Surrogate-model predictions for known or invented materials.

BaPt$_3$S$_4$ (No. 223); ML-r2SCAN meta-GGA; imaginary part of the interband dielectric function at 3 eV 9.4
Pm2ZrPd (P4/mmm); ML-r2SCAN meta-GGA; elastic stiffness constant C$_{11}$ 99 GPa
Ba3As4 (Fdd2); ML-r2SCAN+SOC; conduction-band spin-splitting coefficient α 0.1078 eV Å
Nb3Al8Zr (P3m1); ML-r2SCAN meta-GGA; bulk modulus B 137 GPa
YCrZrO$_5$ (No. 55); ML-r2SCAN+U; lattice vibrational free energy at 600 K -37 meV per atom
Y3Ca4Te8 (R3m); ML-r2SCAN meta-GGA; Re ε$_r$ at 633 nm wavelength 8.2
AcH(SeN$_2$) (No. 11); ML-r2SCAN+SOC; r2SCAN band gap with spin-orbit coupling 2.73 eV
CaGaF$_5$ (No. 19); ML-r2SCAN+SOC; hole-band spin splitting 0.19 meV
Sr$_2$InGa$_3$Sn$_7$Rh$_3$ (No. 123); ML-r2SCAN meta-GGA; imaginary part of the interband dielectric function at 3 eV 15.3
Ba2AgNi3In4 (P-4m2); ML-r2SCAN meta-GGA; figure of merit ρλ along the optimal transport axis 12.9 ×10⁻¹⁶ Ω m²
CeU$_2$Br$_6$ (No. 187); ML-r2SCAN+U; imaginary part of the interband dielectric function at 1.5 eV 1.00
RhSBr (No. 62); ML-r2SCAN+rVV10 and r2SCAN; electron effective mass including polaronic renormalisation 0.71 m0
Y2MgHfRh4 (R-3m); ML-r2SCAN meta-GGA; unscreened Drude ħω_p 4.11 eV
Ag$_3$Hg$_2$Au$_3$ (No. 194); ML-r2SCAN meta-GGA; LSPR quality factor −ε′/ε″ (λ = 633 nm) 1.94
CuZn(110)/Al-terminated Ta$_2$AlC(0001); ML-r2SCAN+rVV10; vertical distance across the interface 2.13 Å
Ca2IrPt2 (Immm); ML-r2SCAN meta-GGA; average sound speed v$_{avg}$ 2.30 km s⁻¹
ordered Zn$_{0.125}$Cd$_{0.375}$Hg$_{0.5}$S (No. 122); ML-r2SCAN meta-GGA; longitudinal piezoelectric d constant maximised over direction 11.6 pC/N
YIrCu (No. 44); ML-r2SCAN meta-GGA; solar absorptance α$_s$ (opaque) 42.3 %
Sc$_6$Si$_2$Ga (No. 71); ML-r2SCAN meta-GGA; reflectance at a wavelength of 633 nm 52.3 %
Tl2BiAuBr6 (P1); ML-r2SCAN+rVV10 shifted to the HSE06 gap; estimated onset energy in excess of the band gap E$_g$ 0.227 eV
SrBePH (No. 156); ML-r2SCAN+SOC; valence-band spin-splitting constant 0.0865 eV Å
MgCl$_2$(0001)/Ba$_2$PbO$_4$(001); ML-r2SCAN+rVV10; shortest interatomic distance across the interface 3.30 Å
MoGe$_2$(001)/MoC(10$\bar{1}$0); ML-r2SCAN+rVV10; CPD -1.14 eV
TiIr$_3$(110)/TiO$_2$(110) [P4$_2$/mnm] interface; ML-r2SCAN+rVV10 with HSE06 band edges (remark: this method failed a lab check); barrier height Φ$_{Bp}$ 2.81 eV
Ca$_4$Sb$_2$Te (No. 10), T/K = 300; ML-r2SCAN+rVV10; frequency below which phonons contribute 90% of κ$_L$ 103 1/cm
SrMn(SeO$_3$)$_2$ (No. 14); ML-r2SCAN+U; d ln μ/d ln V of the magnetic moment μ 0.02
Ca$_2$Cr$_4$Al$_3$Ge (No. 115); ML-r2SCAN meta-GGA; ρλ along the worst axis 102 ×10⁻¹⁶ Ω m²
LaNaMg$_2$S$_4$ (No. 63); ML-r2SCAN meta-GGA; m*$_{DOS}$ (electrons) 1.02 m0
Y$_3$Pd$_2$MnCu$_3$ (No. 189); ML-r2SCAN meta-GGA; reflectance at a wavelength of 633 nm 55.4 %
Ca$_3$Mn$_6$Ga$_4$Cu$_9$Si$_3$ (No. 194); ML-r2SCAN meta-GGA; LSPR quality factor −ε′/ε″ (λ = 633 nm) 0.18
CuGeSc2Te4 (I-4); ML-r2SCAN+rVV10; Debye temperature from the mean lattice vibrational frequency 239 K
SiSbSe2 (P21/m); ML-r2SCAN+rVV10; Debye temperature T$_D$ 170 K